Estimated by a model fitted to DFT

Compound & Space group & System & Theory & Remark & Result \\
\hline
α-Al2O3 & R-3c & Ga on Al's site next to W on Al's site & estimated DFT-HSE06 & shallow levels aren't counted & E$_{CBM}$ - E(-3/-4) 0.03 eV \\
GaAs & F-43m & C migration by the vacancy mechanism, zinc-blende, on Ga's site, paired with a vacancy of Ga, charge -2 & estimated DFT-r2SCAN & - & migration barrier 2.89 eV \\
β-Ga2O3 & C2/m & Zn on Ga's site next to interstitial Cr & ML-DFT-HSE06 & shallow levels aren't counted & E(+3/+2) - E$_{VBM}$ 0.29 eV \\
HfO2 & Pca21 & W on Hf's site next to a vacancy of O & surrogate DFT-HSE06 & shallow levels aren't counted & E(-3/-4) - E$_{VBM}$ 5.22 eV \\
quartz (silicon(IV) oxide) & #154 & phosphorus-zirconium pair (P$_{\mathrm{O}}$–Zr$_{\mathrm{Si}}$) & surrogate DFT-HSE06 & - & pair binding energy (Fermi energy at the valence band edge, > 0 is attractive) 3.37 eV \\
rutile titanium(IV) oxide & - & copper-hydrogen pair (Cu$_{\mathrm{i}}$–H$_{\mathrm{i}}$) & ML-estimated DFT-HSE06 & - & pair binding energy (Cu$_{\mathrm{i}}$[+2] + H$_{\mathrm{i}}$[+1] ⇌ (Cu$_{\mathrm{i}}$–H$_{\mathrm{i}}$)[+3], > 0 is attractive) 0.04 eV \\
zinc-blende gallium monophosphide & - & carbon-indium pair (C$_{\mathrm{Ga}}$–In$_{\mathrm{Ga}}$) & ML-DFT-HSE06 & - & pair binding energy (C$_{\mathrm{Ga}}$[0] + In$_{\mathrm{Ga}}$[0] ⇌ (C$_{\mathrm{Ga}}$–In$_{\mathrm{Ga}}$)[0], > 0 is attractive) 0.23 eV \\
cubic Sc2O3 & Ia-3 & S on O's site next to Zr on Sc's site & ML-DFT-HSE06 & shallow levels aren't counted & E(+5/+3) - E$_{VBM}$ 1.03 eV \\
monoclinic zirconium(IV) oxide & #14 & tellurium-cobalt pair (Te$_{\mathrm{O}}$–Co$_{\mathrm{i}}$) & ML-predicted DFT-HSE06 & shallow levels aren't counted & E(+4/+3) - E$_{VBM}$ 1.46 eV \\
rutile germanium(IV) oxide & #136 & titanium-copper pair (Ti$_{\mathrm{Ge}}$–Cu$_{\mathrm{i}}$) & surrogate DFT-HSE06 & - & pair binding energy (Ti$_{\mathrm{Ge}}$[0] + Cu$_{\mathrm{i}}$[+2] ⇌ (Ti$_{\mathrm{Ge}}$–Cu$_{\mathrm{i}}$)[+2], > 0 is attractive) 0.16 eV \\
4H-carborundum & - & tin-carbon pair (Sn$_{\mathrm{C}}$–C$_{\mathrm{i}}$) & ML-predicted DFT-HSE06 & - & pair binding energy (Fermi energy at the conduction band edge, > 0 is attractive) 0.53 eV \\
diamond cubic Si & Fd-3m & N on Si's site next to interstitial Mn & ML-estimated DFT-HSE06 & - & pair binding energy (N$_{\mathrm{Si}}$[-1] + Mn$_{\mathrm{i}}$[+1] ⇌ (N$_{\mathrm{Si}}$–Mn$_{\mathrm{i}}$)[0], > 0 is attractive) 2.25 eV \\
wurtzite zinc oxide & No. 186 & B incorporated on the Zn sublattice next to C incorporated on the O sublattice & ML-DFT-HSE06 & - & pair binding energy (B$_{\mathrm{Zn}}$[+1] + C$_{\mathrm{O}}$[+4] ⇌ (B$_{\mathrm{Zn}}$–C$_{\mathrm{O}}$)[+5], > 0 is attractive) 0.36 eV \\
C (carbon) & #227 & vacancy-chlorine pair (V$_{\mathrm{C}}$–Cl$_{\mathrm{i}}$) & ML-DFT-HSE06 & shallow levels aren't counted & E(0/-1) - E$_{VBM}$ 2.89 eV \\
zinc-blende Si$_{0.5}$Ge$_{0.5}$ & #216 & carbon-nickel pair (C$_{\mathrm{Si}}$–Ni$_{\mathrm{i}}$), an ordered alloy & surrogate DFT-HSE06 & shallow levels aren't counted & E(+1/0) - E$_{VBM}$ 0.04 eV \\
wurtzite aluminium nitride & - & boron interstitial migration, q = +1 & estimated DFT-r2SCAN & - & migration barrier 1.25 eV \\